{"formula": "In2Nb5N3 (indium niobium nitride)", "sg": "R-3m", "case": "(01-15) slab", "xc": "ML-DFT (r2SCAN)", "electron work function [eV]": 3.8}